ML-DFT (r2SCAN) predicts that Al and Ti on each other's sites in AlTi3N4 (Pm-3m) (charge: 0) has a total energy change on exchanging the positions of two nearby atoms of -0.9 eV.
ML-DFT (r2SCAN) gives Cs3(B12H12)Br (R-3m, No. 166) (at T = 300 K) an isotopically pure κ_ph of 0.8 W/m·K.
ML-DFT (r2SCAN) predicts that amorphous Al2O3 covered by Ta3Tl, interfacial oxygen 2 nm⁻² (remark: a learned potential made the glass; this method failed a lab check) has a Φ_m,eff of 4.1 eV.
ML-DFT (r2SCAN) gives ordered GeSe1.5S0.5 (Cm, No. 8) a r2SCAN high-frequency relative permittivity of 5.2.
ML-r2SCAN+rVV10 with HSE06 band edges gives Cu3Au(111)/LaOCl(001) an E_c − E_F at the interface of 2.0 eV.
ML-r2SCAN+rVV10 with HSE06 band edges predicts that Pm-3n Mo3Ga(100) on C2/m Ca3V2O8(201) (remark: this method failed a lab check) has an E_c − E_F at the interface of 0.7 eV.
ML-r2SCAN with HSE06 band edges gives a Ho dopant on a Ga site (Ho_Ga) in Be2Zn4Ga3Bi3S15 (Cc, No. 9) (in the growth limit that most favours this defect) (remark: further charges may be stable) a defect formation energy with E_F halfway between the VBM and CBM of 1.3 eV.
ML-DFT (r2SCAN) predicts that YCo2As2(001) (I4/mmm, No. 139) has a surface energy per unit area of 1.1 J/m2.
ML-HSE06+SOC predicts that Si0.8125Ge0.0625Sn0.125/Si1−xSnx (x = 0.125), (110) orientation, at the in-plane lattice constant of Si0.25Ge0.75 (remark: this method failed a lab check) has an electron barrier from Si0.8125Ge0.0625Sn0.125 into Si0.875Sn0.125 of 0.0 eV.
ML-DFT (r2SCAN) gives YMgF5 (C2/c, No. 15) (remark: without LO-TO splitting) a highest Γ-point phonon frequency of 577 cm^-1.
ML-hybrid DFT (HSE06) predicts that BeZn19Sn20N40 (P1, No. 1) has a predicted band gap E_g of 1.3 eV.
ML-DFT (r2SCAN) predicts that amorphous HfO2 covered by CoRh (remark: a learned potential made the glass) has a work of separation with slabs frozen at the interface geometry of 1.9 J/m2.